Estimates for ideal, clean interfaces

Crystal & Functional & Remark & Work of separation [J m⁻²] \\
\hline
YF$_3$(111) with a La(001) overlayer & estimated r²SCAN+rVV10 & this method failed a lab check: a work of adhesion's change between two substrates & 0.9 \\
FeSn(10$\bar{1}$0) (P6/mmm) on SnSe(100) (Pnma) & estimated r²SCAN+rVV10 & this method failed a lab check: work of separation & 0.8 \\